A fitted model's guesses (not simulated directly)

Q: What does ML-r2SCAN+rVV10 give for amorphous C67H33 (1.435 g/cm3) (remark: a learned potential made the glass)?
A: The formation energy is 0.21 eV/atom.

Q: What does ML-r2SCAN+rVV10 give for amorphous Nb53Mn29Al10Si8 oxide (remark: a learned potential made the glass)?
A: The formation energy is -2.67 eV/atom.

Task: estimate the ML-r2SCAN+rVV10 result for amorphous Hf10Se80Te10 (remark: a learned potential made the glass).
Answer: formation energy -0.19 eV/atom

Task: estimate the ML-r2SCAN+rVV10 result for amorphous Si78B22 oxynitride with 53% N (remark: a learned potential made the glass).
Answer: formation energy -1.79 eV/atom

Q: What does ML-r2SCAN+rVV10 give for amorphous As62Ge38 (remark: a learned potential made the glass)?
A: The formation energy is 0.06 eV/atom.

Task: estimate the ML-r2SCAN+rVV10 result for amorphous SiO2–CaO–MgO (46 mol% SiO2, 45 mol% CaO, 9 mol% MgO) (remark: a learned potential made the glass).
Answer: formation energy -3.20 eV/atom

Q: What does ML-r2SCAN+rVV10 give for amorphous Ga38Bi37Ti25 oxide (remark: a learned potential made the glass)?
A: The formation energy is -2.11 eV/atom.

Q: What does ML-r2SCAN+rVV10 give for amorphous HfO2–In2O3–MgO (63.5 mol% HfO2, 19.8 mol% In2O3, 16.8 mol% MgO) (remark: a learned potential made the glass)?
A: The formation energy is -3.03 eV/atom.

Task: estimate the ML-r2SCAN+rVV10 result for amorphous P2O5–Bi2O3 (74 mol% P2O5, 26 mol% Bi2O3) (remark: a learned potential made the glass).
Answer: formation energy -2.07 eV/atom

Q: What does ML-r2SCAN+rVV10 give for amorphous Lu67Ni33 oxide (remark: a learned potential made the glass)?
A: The formation energy is -3.14 eV/atom.

Task: estimate the ML-r2SCAN+rVV10 result for amorphous SiO2–B2O3–P2O5 (61.1 mol% SiO2, 29.2 mol% B2O3, 9.7 mol% P2O5) (remark: a learned potential made the glass).
Answer: formation energy -2.68 eV/atom

Task: estimate the ML-r2SCAN+rVV10 result for amorphous Sn84Ga16 oxide (remark: a learned potential made the glass).
Answer: formation energy -1.76 eV/atom

Task: estimate the ML-r2SCAN+rVV10 result for amorphous Zn62Ti38 oxide (remark: a learned potential made the glass).
Answer: formation energy -2.40 eV/atom

Task: estimate the ML-r2SCAN+rVV10 result for amorphous Hf60Y24Fe16 oxide (remark: a learned potential made the glass).
Answer: formation energy -3.57 eV/atom

Task: estimate the ML-r2SCAN+rVV10 result for amorphous HfO2–La2O3–ZnO (68.2 mol% HfO2, 11.7 mol% La2O3, 20.1 mol% ZnO) (remark: a learned potential made the glass).
Answer: formation energy -3.47 eV/atom

Q: What does ML-r2SCAN+rVV10 give for amorphous Sb25Sn22In23Se30 (remark: a learned potential made the glass)?
A: The formation energy is -0.18 eV/atom.